Surrogate-model predictions

film of tetragonal W$_{2}$B (101) on cubic K (100) | ML-predicted r²SCAN+rVV10 | work of separation: 1.11 J/m²
film of orthorhombic YGe$_{3}$ (010) on cubic GaSb (100) | ML-predicted r²SCAN+rVV10 (remark: this method failed a lab check: work of separation) | work of separation: 1.94 J/m²
I-42d AgGaSe2(110) on P4mm BaTiO3(110) | ML-predicted r²SCAN+rVV10 | work of separation: 0.97 J/m²
film of hexagonal Zr$_{5}$Al$_{3}$C (0001) on trigonal Ta$_{2}$C (0001) | ML-predicted r²SCAN+rVV10 | work of separation: 4.49 J/m²